According to ML-r2SCAN, a dilute Ag solute in Al [P6_3/mmc] has a heat of solution with respect to the pure elemental solute of 0.28 eV.
According to ML-r2SCAN+rVV10 with HSE06 band edges, a film of monoclinic CaGa4O7(100) on cubic InP(100) has a VBO (CaGa4O7 relative to InP) of -2.19 eV.
At the ML-r2SCAN level, the (10-1) surface of Ti2S3 [C2/m] shows a work function of 4.57 eV.
At the ML-r2SCAN level, a dilute S solute in Ti [P63/mmc] shows a heat of solution with respect to the pure elemental solute of -1.33 eV.
At the ML-HSE06 level, ordered K1.5Na0.5GeH6 [P1] shows an estimated band gap of 4.24 eV.
At the ML-HSE06 level, interstitial B in BIn3O6 [Ia-3] (remark: further charges may be stable) shows a (+/0) charge transition level above the VBM of 3.05 eV.
According to ML-HSE06 with spin–orbit coupling, AlAs0.625Sb0.375/In0.4375Al0.1875Ga0.375As on GaAs(110) (remark: this method failed a lab check) has a CBO (In0.4375Al0.1875Ga0.375As relative to AlAs0.625Sb0.375) of -0.01 eV.
According to ML-r2SCAN, a neutral missing Cd atom in Cd4FeMn2Ni4 [P4/mmm] (Cd-rich limit) has a defect formation enthalpy ΔH_f of 1.09 eV.
At the ML-r2SCAN with HSE06 band edges level, a Ti3Cu4 contact on ZnO(10-10) (remark: this method failed a lab check) shows an electron injection barrier of -0.26 eV.
According to ML-r2SCAN, AlSi2Y5 [I4/mcm] has an estimated band gap of 0.00 eV.
According to ML-r2SCAN+U+rVV10, Br12Na6Ni [R-3] has an elastic shear modulus of 7.6 GPa.
According to ML-r2SCAN, KPaPdS3 [Cmcm] has a m_h* of 1.79 m_e.
According to ML-r2SCAN+U, CaTiMoO4 [Imma] (at 300 K) has a κ_lat without phonon-isotope scattering of 8.5 W/m-K.
At the ML-r2SCAN+rVV10 level, 1L-BiOBr on a TiC(100) electrode shows an unrelaxed work of separation W_sep of 0.33 J m⁻².
According to ML-r2SCAN, spinel Al2MgSe4 has an electron band mass of 0.36 m_e.
According to ML-r2SCAN, Co3Ga4Ru [Pmmm] has a plasma frequency of 3.89 eV.
At the ML-r2SCAN+rVV10 level, 1L-h-BN on a VN(100) electrode shows an unrelaxed work of separation W_sep of 0.41 J m⁻².
According to ML-RPBE, the Hf12MgZn5 (010) surface [Immm] has an E_ads(N) from RPBE of -3.09 eV.
According to ML-r2SCAN+rVV10, amorphous Al51W40Ga9 oxide (remark: a learned potential made the glass) has an energy of formation ΔE_f of -2.60 eV per atom.
At the ML-r2SCAN+rVV10 with HSE06 band edges level, a missing Te atom in CaLiSbTe3 [P2_1/m] (optimal growth conditions for forming the defect) (remark: further charges may be stable) shows a defect formation energy E^f for a mid-gap Fermi level of 1.65 eV.
According to ML-r2SCAN, Ti3Zn/amorphous ZrO2 (remark: a learned potential made the glass) has an unrelaxed work of separation of 4.03 J m⁻².
According to ML-r2SCAN, amorphous Ta38As36Mg16Ti10 oxide (remark: a learned potential made the glass) has a per-atom formation energy of -2.59 eV per atom.
According to ML-r2SCAN, crystalline Ti3WN4 on amorphous HfO2 with 2 O/nm² between them (remark: a learned potential made the glass) has an unrelaxed work of separation of 3.50 J m⁻².
According to ML-r2SCAN+rVV10 with HSE06 band edges, a film of cubic Al(110) on cubic LaAlO3(110), coincidence cell 2 (remark: this method failed a lab check) has an electron injection barrier of 0.75 eV.
At the ML-r2SCAN with HSE06 band edges level, a Ni-on-Al substitution in rock-salt AlN (remark: further charges may be stable) shows a (0/-) charge transition level above the VBM of 1.29 eV.
At the ML-r2SCAN level, melt-quenched amorphous Hf–In–Se (45 at.% Hf, 7 at.% In and 48 at.% Se) (remark: a learned potential made the glass) shows a static relative permittivity of 19.3.
At the ML-r2SCAN level, the In4PdPt3 (02-21) surface [R3] shows a specific surface energy of 1.10 J m⁻².
According to ML-r2SCAN+rVV10, tetragonal NbAs(001) deposited on cubic PrMg2(110) (remark: this method failed a lab check) has a work of separation (WoS) of 2.92 J m⁻².
According to ML-HSE06, O8RbScTe2 [P2/c] has an electronic part of the relative permittivity (ε_el) of 3.29.
At the ML-r2SCAN with HSE06 band edges level, antisite O on the Bi sublattice in Bi4CaO9 [Cmc2_1] (remark: further charges may be stable) shows a (0/-) charge transition level above the VBM of 1.21 eV.
At the ML-r2SCAN+D3 level, melt-quenched amorphous Sb–Te–Se (7 at.% Sb, 51 at.% Te and 42 at.% Se) (remark: a learned potential made the glass) shows a per-atom formation energy of 0.06 eV per atom.
At the ML-PBEsol level, the Be13Th (111) surface [Fm-3c] shows a specific surface energy of 2.53 J m⁻².